# Learned estimates of DFT results for real and hypothetical materials (not first-principles results)

Calculations on N4NbTi2Zr (space group P2/m, #10) with ML-r2SCAN meta-GGA yield an ε_2^inter(1.5 eV) of 6.
Calculations on Bi15P13S4Ti (space group P1, #1) with ML-r2SCAN meta-GGA yield an ε_2^inter(1.5 eV) of 15.
With ML-r2SCAN meta-GGA, we obtain for Au2GaIn3Pd4Rh12 (space group C2/m, #12) an ε_2^inter(1.5 eV) of 37.
Calculations on Ag3Au3Mg5Sc5 (space group Cm, #8) with ML-r2SCAN meta-GGA yield an ε_2^inter(1.5 eV) of 22.
Calculations on Ta7Bi3Ga2 (space group Fmmm) with ML-r2SCAN meta-GGA yield an ε_2^inter(1.5 eV) of 27.
With ML-r2SCAN meta-GGA, we obtain for Ac3Cu4In7 (space group C2/m, #12) an ε_2^inter(1.5 eV) of 31.
Calculations on MoNb14Ta (space group P4/mmm, #123) with ML-r2SCAN meta-GGA yield an ε_2^inter(1.5 eV) of 15.
With ML-r2SCAN meta-GGA, we obtain for Cs3AlAgSn4Pd15 (space group C2) an ε_2^inter(1.5 eV) of 20.
With ML-r2SCAN meta-GGA, we obtain for InSnZn2 (space group P4/mmm, #123) an ε_2^inter(1.5 eV) of 30.
Calculations on AuBa2In (space group Amm2, #38) with ML-r2SCAN meta-GGA yield an ε_2^inter(1.5 eV) of 15.
Calculations on Au4CuSn2Sr (space group R-3m, #166) with ML-r2SCAN meta-GGA yield an ε_2^inter(1.5 eV) of 27.
With ML-r2SCAN meta-GGA, we obtain for Au13Be9GeRh2 (space group P-1, #2) an ε_2^inter(1.5 eV) of 25.
Calculations on Ag4AuCu3Y2 (space group P-4m2, #115) with ML-r2SCAN meta-GGA yield an ε_2^inter(1.5 eV) of 14.
With ML-r2SCAN meta-GGA, we obtain for Al3AuY3 (space group C2/m, #12) an ε_2^inter(1.5 eV) of 20.
Calculations on O33Ta12V (space group C2, #5) with ML-r2SCAN meta-GGA yield an ε_2^inter(1.5 eV) of 0.42.
With ML-r2SCAN+rVV10, we obtain for Sr3Au2Zn2Sb4 (space group P-3m1) an ε_2^inter(1.5 eV) of 5.2.
Calculations on Bi2MgSc3 (space group Pmc2_1, #26) with ML-r2SCAN meta-GGA yield an ε_2^inter(1.5 eV) of 19.
With ML-r2SCAN meta-GGA, we obtain for Sr2CaZn7InAgPd2 (space group Cmm2) an ε_2^inter(1.5 eV) of 22.
With ML-r2SCAN meta-GGA, we obtain for Cu3PdPt4Rh4Zr4 (space group P-6m2, #187) an ε_2^inter(1.5 eV) of 22.
Calculations on Co5Rh3Sr (space group Pccm, #49) with ML-r2SCAN meta-GGA yield an ε_2^inter(1.5 eV) of 32.
Calculations on CaRh4Ga6 (space group I-42m) with ML-r2SCAN meta-GGA yield an ε_2^inter(1.5 eV) of 22.
Calculations on Al2InNb (space group Cmcm, #63) with ML-r2SCAN meta-GGA yield an ε_2^inter(1.5 eV) of 23.
With ML-r2SCAN meta-GGA, we obtain for Ga4N3Y10 (space group P-1, #2) an ε_2^inter(1.5 eV) of 24.
With ML-r2SCAN meta-GGA, we obtain for ordered Ir3Ga0.25Al0.75 (space group P4/mmm, #123) an ε_2^inter(1.5 eV) of 33.
With ML-r2SCAN meta-GGA, we obtain for Ir5Sn3As (space group P63/mcm) an ε_2^inter(1.5 eV) of 24.
Calculations on AsBa5Si2 (space group I4/mcm, #140) with ML-r2SCAN meta-GGA yield an ε_2^inter(1.5 eV) of 11.
With ML-r2SCAN meta-GGA, we obtain for GaReZn (space group P4/nmm, #129) an ε_2^inter(1.5 eV) of 14.
Calculations on CsGe2HfPt (space group I-4m2, #119) with ML-r2SCAN meta-GGA yield an ε_2^inter(1.5 eV) of 11.
With ML-r2SCAN meta-GGA, we obtain for AuCa2Pd2 (space group C2/m, #12) an ε_2^inter(1.5 eV) of 15.
With ML-r2SCAN meta-GGA, we obtain for N12Nb2Ti6UZr3 (space group R3m, #160) an ε_2^inter(1.5 eV) of 16.
With ML-r2SCAN meta-GGA, we obtain for Zr3Pd2V (space group P4/mmm) an ε_2^inter(1.5 eV) of 27.
Calculations on K4Mg5Ge2 (space group P2/m) with ML-r2SCAN meta-GGA yield an ε_2^inter(1.5 eV) of 12.